This document contains no calculations or measurements, only machine-learned estimates of what each named method would give. Some random noise has been added.

Result for Sr-ended SrVO₃(001) covered first with 2.7e14 atoms/cm² of Si and then with In(101) (remark: this method has passed no lab check, and failed one on pairs that react), ML-predicted r2SCAN+rVV10 level, work of separation (relaxed separated slabs minus the joined interface, per unit area, with the impurity on its preferred side): 0.9 J m-2.
The short answer is that the ML-predicted DFT (r2SCAN) segregation energy (minimum dopant energy over interface sites minus its energy within the semiconductor) for interstitial Pt placed at the WNi₄ (relaxed from COD 1523560)-on-Si(110) interface (remark: an idealized interface) is -2.5 eV.
For In(101) in contact with Hf-ended HfB₂(0001) across an interface containing Mn at a dose of 7.8e14 cm^-2 (remark: this method has passed no lab check, and failed one on pairs that react), ML-predicted r2SCAN+rVV10 gives the relaxed separation work (lower of the values for leaving the impurity on the film or on the substrate) as about 2.8 J m-2.
The ML-predicted DFT (r2SCAN) value of the segregation energy (best interface site versus semiconductor bulk, negative values favour pile-up) for Ta₂Co on Si(111) with a single Mn interstitial at the interface (remark: an idealized interface) is about -2.36 eV.
With ML-predicted hybrid DFT (HSE06), the binding energy (positive if they attract) (between neutral defects) for Cu$_{i}$-Cl$_{i}$ in zinc-blende gallium(III) arsenide (F$\bar{4}$3m) is about 0.7 eV.
The interfacial work of separation (both surfaces relaxed, impurity retained by the one that binds it more strongly) that ML-predicted DFT (r2SCAN) assigns to Ni(001) on TiO2-ended BaTiO₃(001) with 2.5 B atoms per square nanometre trapped beneath the film (remark: not checked against measurements) is 1.6 J m-2.
The ML-predicted DFT (r2SCAN) prediction for the segregation energy (negative when the best interface site is more stable than a site inside the semiconductor) of La₅Si₃ (relaxed from COD 1531377) on Ge(001) with one Al atom in place of a host Ge atom at the interface (remark: an idealized interface) is -0.7 eV.
In ML-predicted DFT (r2SCAN), the interface segregation energy (referenced to the dopant inside the semiconductor, negative if the best interface site attracts it) associated with a single C interstitial at the interface between VGe₂ (CrSi2 type) and Si(111) (remark: an idealized interface) is -2.58 eV.
For the interfacial segregation energy of the vanadium interstitial at the interface of W₅Si₃ on Si(111) (remark: an idealized interface), ML-predicted DFT (r2SCAN) yields -2.66 eV.
Using ML-predicted hybrid DFT (HSE06), we find that the pairing energy for neutral pair from neutral constituents (energy released on pairing) for a Mo–C defect pair (Mo_Ga–C_i) in zinc-blende GaP (#216) is 2.70 eV.
For the Ru–Cu complex (Ru_{B}–Cu_{i}) in zinc-blende BAs, the ML-predicted hybrid DFT (HSE06) complex binding energy (isolated defects minus complex) for neutral pair from neutral constituents is 1.61 eV.
For the relaxed separation work for RuAl(110)/MoB(112) with Cr at a dose of 2.6e14 cm^-2 between film and substrate (remark: not checked against measurements), the ML-predicted DFT (r2SCAN) value is 3.72 J m-2.
Entry for an interface holding 10.3 atoms/nm² of B between In(101) and ZnO(112̄0) (remark: not checked against measurements): ML-predicted DFT (r2SCAN) impurity-modified work of separation = about 0.6 J m-2.
